| compound | symmetry | case | method | E_surf [J m⁻²] |
|---|---|---|---|---|
| K2C2O4 | P21/c | (11-1) surface | ML-r2SCAN+rVV10 | 0.3 |
| (0001) HfRuSi2C5 surface | No. 160 | - | ML-DFT-r2SCAN | 1.8 |